A machine-learned model estimated all of the following values to approximate the stated functional; they are not calculations or measurements. Some random noise has been added.

For ScNi$_{2}$Ga on Si(111) with interstitial W at the interface (remark: an idealized interface), the dopant segregation energy (positive if the dopant prefers the semiconductor interior to every interface site) expected from ML-r²SCAN is about -2.8 eV.
The short answer is that the ML-r²SCAN interfacial segregation energy (energy at the preferred interface site, taking the semiconductor interior as zero) for the Cu interstitial at the interface between Pt$_{2}$Ge and Si(001) (remark: an idealized interface) is -1.9 eV.
With ML-HSE, the binding energy of the complex for neutral defects (positive if bound) for interstitial Co next to interstitial Ni in zinc-blende SiGe (F-43m, an ordered alloy) is 1.16 eV.
For the As2V complex in diamond-cubic Ge (Fd-3m) with interstitial Ti attached (remark: all defects neutral), we find the ML-HSE binding energy of the added interstitial to be about 3.0 eV.
If ML-r²SCAN is used for a film of Ti(0001) on WC-terminated W$_{2}$C(110) with Mg at 0.18 monolayer coverage at the interface (remark: not checked against measurements), the resulting interfacial work of separation (both surfaces relaxed, impurity retained by the one that binds it more strongly) is 4.7 J m⁻².
In the ML-HSE description of Bi on O's site next to interstitial Au in rutile SnO2 (P42/mnm), the E_bind (neutral defects, isolated defects minus complex) is 1.5 eV.
ML-r²SCAN+rVV10 relaxed separation work (lower of the values for leaving the impurity on the film or on the substrate) for a film of V(110) on LaAlO$_{3}$(11$\bar{2}$0) with an amount of N equivalent to 0.33 ML at the interface (remark: this method failed a lab check: a work of adhesion's change between two substrates): about 2.54 J m⁻².
[ML-HSE] The binding energy (positive if they attract) (between neutral defects) for interstitial ruthenium adjacent to a silicon dopant on a selenium site in ZnSe is about 3.6 eV.
